# Output of a DFT surrogate for known or invented materials

According to ML-r2SCAN with HSE06's shift, amorphous Ni77B23 oxynitride with 42% N (remark: a learned potential made the glass; this method failed a lab check) has a predicted optical band gap E$_g$ from the Tauc plot of 3.08 eV.

According to ML-r2SCAN with HSE06's shift, Te$_{73}$In$_{27}$ glass (remark: a learned potential made the glass; this method failed a lab check) has a predicted optical band gap E$_g$ from the Tauc plot of 0.81 eV.

According to ML-r2SCAN with HSE06's shift, Hf$_{0.6}$Si$_{0.4}$O$_x$N$_y$ glass (N/(N+O) = 0.46) (remark: a learned potential made the glass; this method failed a lab check) has a predicted optical band gap E$_g$ from the Tauc plot of 3.77 eV.

At the ML-r2SCAN with HSE06's shift level, Si$_{0.55}$Mg$_{0.45}$O$_x$N$_y$ glass (N/(N+O) = 0.81) (remark: a learned potential made the glass; this method failed a lab check) shows a predicted optical band gap E$_g$ from the Tauc plot of 4.34 eV.

According to ML-r2SCAN with HSE06's shift, amorphous Zn27In10Te63 (remark: a learned potential made the glass; this method failed a lab check) has a predicted optical band gap E$_g$ from the Tauc plot of 1.04 eV.

At the ML-r2SCAN with HSE06's shift level, P$_2$O$_5$-SiO$_2$-Nb$_2$O$_5$ glass (29.8 mol% P$_2$O$_5$ and 12.1 mol% Nb$_2$O$_5$, balance SiO$_2$) (remark: a learned potential made the glass; this method failed a lab check) shows a predicted optical band gap E$_g$ from the Tauc plot of 4.53 eV.

According to ML-r2SCAN with HSE06's shift, amorphous Ti50Pb50 oxide (remark: a learned potential made the glass; this method failed a lab check) has a predicted optical band gap E$_g$ from the Tauc plot of 3.48 eV.

According to ML-r2SCAN with HSE06's shift, W$_{0.2}$Se$_{0.8}$ glass (remark: a learned potential made the glass; this method failed a lab check) has a predicted optical band gap E$_g$ from the Tauc plot of 1.58 eV.

According to ML-r2SCAN with HSE06's shift, Sb$_{40}$P$_{29}$Se$_{17}$S$_{14}$ glass (remark: a learned potential made the glass; this method failed a lab check) has a predicted optical band gap E$_g$ from the Tauc plot of 0.65 eV.

At the ML-r2SCAN with HSE06's shift level, WO$_3$-doped SiO$_2$ glass (9 mol% WO$_3$) (remark: a learned potential made the glass; this method failed a lab check) shows a predicted optical band gap E$_g$ from the Tauc plot of 5.34 eV.

According to ML-r2SCAN with HSE06's shift, amorphous Ga56Ta44 oxide (remark: a learned potential made the glass; this method failed a lab check) has a predicted optical band gap E$_g$ from the Tauc plot of 4.82 eV.

According to ML-r2SCAN with HSE06's shift, Si$_{36}$Ge$_{33}$Ga$_{31}$ glass (remark: a learned potential made the glass; this method failed a lab check) has a predicted optical band gap E$_g$ from the Tauc plot of 0.93 eV.

According to ML-r2SCAN with HSE06's shift, Zr$_{0.72}$Lu$_{0.28}$O$_x$N$_y$ glass (N/(N+O) = 0.5) (remark: a learned potential made the glass; this method failed a lab check) has a predicted optical band gap E$_g$ from the Tauc plot of 3.03 eV.

At the ML-r2SCAN with HSE06's shift level, ZrO$_2$-ZnO-SrO glass (22 mol% ZnO and 18 mol% SrO, balance ZrO$_2$) (remark: a learned potential made the glass; this method failed a lab check) shows a predicted optical band gap E$_g$ from the Tauc plot of 5.07 eV.

At the ML-r2SCAN with HSE06's shift level, PbO/SiO$_2$-doped SnO$_2$ glass (10 mol% PbO and 3 mol% SiO$_2$) (remark: a learned potential made the glass; this method failed a lab check) shows a predicted optical band gap E$_g$ from the Tauc plot of 2.37 eV.

According to ML-r2SCAN with HSE06's shift, Zr$_{0.91}$La$_{0.09}$O$_x$N$_y$ glass (N/(N+O) = 0.25) (remark: a learned potential made the glass; this method failed a lab check) has a predicted optical band gap E$_g$ from the Tauc plot of 3.48 eV.